Machine-learning estimates, not calculations

1. lead sulfide (100) (Fm$\bar{3}$m) deposited on KSnAs(10$\bar{1}$0) (P6$_3$mc): estimated r²SCAN+rVV10 separation work 0.56 J/m2
2. nickel monosilicide (001) (Pnma) deposited on Cu$_3$Al(100) (Pmmn): estimated r²SCAN+rVV10 separation work 2.91 J/m2
3. YRh$_2$(110) (Fd$\bar{3}$m) deposited on scandium dodecaboride (100) (Fm$\bar{3}$m): estimated r²SCAN+rVV10 separation work 3.99 J/m2
4. C2/m Nb2Se(001) on P63/mmc PdTe(10-10): estimated r²SCAN+rVV10 separation work 0.88 J/m2
5. zirconium ditelluride (0001) (P$\bar{3}$m1) deposited on titanium trisulfide (10$\bar{1}$) (P2$_1$/m): estimated r²SCAN+rVV10 (remark: this method failed a lab check: work of separation) separation work 0.3 J/m2
6. Ta$_4$N$_5$(001) (I4/m) deposited on SmRh(100) (Pm$\bar{3}$m): estimated r²SCAN+rVV10 separation work 3.62 J/m2
7. R-3m KHoS2(10-14) on Pm-3m CsAu(110): estimated r²SCAN+rVV10 separation work 0.53 J/m2
8. P-62m Pt2Ge(10-11) on R-3m PdCoO2(01-12): estimated r²SCAN+rVV10 separation work 1.87 J/m2
9. YMg(100) (Pm$\bar{3}$m) deposited on HfIr$_3$(100) (Pm$\bar{3}$m): estimated r²SCAN+rVV10 separation work 4.88 J/m2
10. YGe$_3$(001) (Cmcm) deposited on yttrium disilicate (110) (C2/m): estimated r²SCAN+rVV10 (remark: this method failed a lab check: work of separation) separation work 0.97 J/m2
11. LaNi$_2$(110) (Fd$\bar{3}$m) deposited on lithium(110) (Im$\bar{3}$m): estimated r²SCAN+rVV10 separation work 1.51 J/m2
12. SrPd$_5$(11$\bar{2}$1) (P6/mmm) deposited on Nb$_3$Pt(110) (Pm$\bar{3}$n): estimated r²SCAN+rVV10 separation work 4.1 J/m2
13. yttrium(0001) on a corundum-type alumina(01$\bar{1}$2) substrate: estimated r²SCAN+rVV10 (remark: this method failed a lab check: a work of adhesion's change between two substrates) ideal work of separation (W$_{sep}$) 1.82 J/m2
14. MgPd(111) (Pm$\bar{3}$m) deposited on boron nitride (111)B (F$\bar{4}$3m): estimated r²SCAN+rVV10 (remark: this method failed a lab check: work of separation) separation work 2.85 J/m2
15. zirconium dihydride (101) (I4/mmm) deposited on Zr$_3$AlN(021) (Cmcm): estimated r²SCAN+rVV10 separation work 2.87 J/m2
16. silver(111) (Fm$\bar{3}$m) deposited on indium monotelluride (111) (Fm$\bar{3}$m): estimated r²SCAN+rVV10 separation work 1.3 J/m2
17. Fm-3m YH2(111) on Pm-3m KHgF3(100): estimated r²SCAN+rVV10 (remark: this method failed a lab check: work of separation) separation work 4.81 J/m2
18. hafnium digermanide (021) (Cmcm) deposited on zinc telluride (110) (F$\bar{4}$3m): estimated r²SCAN+rVV10 (remark: this method failed a lab check: work of separation) separation work 0.49 J/m2
19. P-3c1 Mg4Ta2O9(0001) on P3121 BeF2(10-10): estimated r²SCAN+rVV10 separation work 1.32 J/m2
20. ruthenium diphosphide (101) (Pnnm) deposited on PZT 50/50 (110) (I4mm) [perovskite (100)]: estimated r²SCAN+rVV10 separation work 1.6 J/m2
21. Pnma PtSi(100) on P4/mmm Ba2Nb5O9(001): estimated r²SCAN+rVV10 separation work 1.58 J/m2
22. LaZn(111) (Pm$\bar{3}$m) deposited on AuZn(110) (Pm$\bar{3}$m): estimated r²SCAN+rVV10 separation work 2.48 J/m2
23. Hf(0001) on NaF(001) (rock salt structure): estimated r²SCAN+rVV10 (remark: this method failed a lab check: a work of adhesion's change between two substrates) ideal work of separation (W$_{sep}$) 0.57 J/m2
24. iridium(111) (Fm$\bar{3}$m) deposited on barium zinc oxysulfide (010) (Cmcm): estimated r²SCAN+rVV10 (remark: this method failed a lab check: work of separation) separation work 1.42 J/m2